Machine-learning estimates, not calculations

Task: estimate the estimated r2SCAN+rVV10 result for AgBr(100) (Fm3̄m) covered by Ta₃N₅(110) (Cmcm).
Answer: work of separation (WoS) 0.67 J/m^2

Q: What does estimated r2SCAN+rVV10 give for Y₂S₃(101̄) (P2₁/m) covered by NbAu₂(101̄0) (P6/mmm) (remark: this method failed a lab check: work of separation)?
A: The work of separation (WoS) is 1.67 J/m^2.